At the ML-r²SCAN level, 6H-SiC(0001) contacted by MoN shows an interfacial energy of -2.7 J/m2.
According to ML-r²SCAN, In2AsP(110) contacted by Mg has an interfacial energy of -0.5 J/m2.
According to ML-r²SCAN, InGaP2(001) contacted by Pd3Sn has an interfacial energy of 0.5 J/m2.
At the ML-r²SCAN level, SiGe(001) contacted by ZrCo2 shows an interfacial energy of 0.3 J/m2.
At the ML-r²SCAN level, GaP(001) contacted by LaPd3 shows an interfacial energy of 0.1 J/m2.
At the ML-r²SCAN level, Ag3In on Si(001), with segregated Mg shows an interfacial energy of 0.8 J/m2.
At the ML-r²SCAN level, AlAs(110) contacted by VPd3 shows an interfacial energy of 0.2 J/m2.
At the ML-r²SCAN level, InGaP2(001) contacted by Nb shows an interfacial energy of -0.7 J/m2.
At the ML-r²SCAN level, GaSb(001) contacted by Nb shows an interfacial energy of 0.5 J/m2.
According to ML-r²SCAN, GaAs(001) contacted by AuSn has an interfacial energy of 0.7 J/m2.
At the ML-r²SCAN level, Si(111) contacted by YPd3 shows an interfacial energy of -0.1 J/m2.
According to ML-r²SCAN, H-terminated diamond(111) contacted by ZrRuSi has an interfacial energy of 0.9 J/m2.